Estimates, from a fitted model

# ML-estimated Debye temperature [K]; ML-estimated volume modulus [GPa]
VCl5 | 169 9.5
W0.98Rh0.02 (Im-3m) | 377 313
CdKP | 259 35.2
MgZn8Ag3Bi3Se15 | 206 49.8
Ir0.9Sb0.84Se0.75S0.25 | 303 145
InLaMn | 201 49.4
Be2O2Pb | 310 81
Al2Au2Li | 252 102
IrW3 | 335 352
Mn2.66Ir0.08Rh4.92B2 | 356 215
CCdFe3 | 401 158
PrTl2P2S7 | 199 27.8
Sc0.78Y0.22H2.9 | 651 81
Nd7O24ScSn6 | 481 184
Ge2Hf3Se19Sr9 | 221 44.6
Bi2Mn2Sr | 185 37.1
Co12Sb7Zr2 | 342 141
MnO2Pd2 | 303 154
Eu0.9Sr0.1Fe2As2 | 247 45.7
tetragonal ordered ReSn1.5Ge1.5 (I4/mcm) | 293 124
CuBr0.97Cl0.03 | 162 36.7
Ca2MoP4Zn | 332 66
Rh2Zr | 330 205
La5Pb3Pd | 157 51
CuKO4V | 355 53
YGe3H | 310 76
S3Ti2 | 453 88
tetragonal Cu1.45Mn0.58As0.776Sb0.194 (P4/nmm) | 240 82
Co3In | 286 144
GeLi8S6 | 423 38.9
B2CHoPt2 | 336 221
CaOs4As12 | 350 142